## Rb2Cu(H2P2O7)2·2H2O in P-1
ML-r2SCAN+U results
remark: without LO-TO splitting
highest optical phonon frequency at Γ: 3521 cm⁻¹

## In9Te2Se4S6 in Imma
ML-rev-vdW-DF2 results
predicted band-gap energy: 0.0 eV

## Y2Mg4Ni2Pd in I4/mcm
ML-LDA results
E_form: -0.3 eV atom⁻¹

## NbAu2Pt in I4/mmm, (112) surface
ML-RPBE results
ΔE_CO* (RPBE): -1.2 eV

## LiBa2RhO4 in Cmmm
ML-r²SCAN results
hole effective mass: 2.9 m_0

## (31-1) SrP3PdC7N13 surface in C2/c
ML-RPBE results
energy of nitrogen adsorption with the revised Perdew–Burke–Ernzerhof (RPBE) functional: 2.2 eV

## ZnGe2I6 in Fdd2, tellurium atom occupying an iodine lattice site
an ML model of the study of a defect (r2SCAN+rVV10, against HSE06's band edges, with one trapped carrier's self-interaction removed) results
remark: further charges may be stable
E_form (mid-gap Fermi level, growth conditions favoring the defect): 0.2 eV

## (001) LiMg3Zn surface in Cmcm
ML-r²SCAN results
surface energy: 0.8 J/m2

## amorphous La55Ti41Hf4 oxide
ML-r2SCAN with HSE06's shift results
remark: a learned potential made the glass; this method failed a lab check
predicted Tauc band gap: 4.6 eV

## largely disordered NiZr/Al2O3 interface, with 2 O/nm² at the interface
ML-r²SCAN results
remark: a learned potential made the glass
work of separation W_sep without relaxation: 3.6 J/m2

## Pm-3m VRh3(100) on P2/c Lu2WO6(100)
ML-r2SCAN+rVV10 with HSE06 band edges results
remark: this method failed a lab check
electron injection barrier: 0.7 eV

## PbTiO3/LaScO3 on SrTiO3(001)
an ML model of a dielectric-dependent hybrid + spin-orbit coupling results
remark: this method failed a lab check
VBO (PbTiO3 − LaScO3): 1.1 eV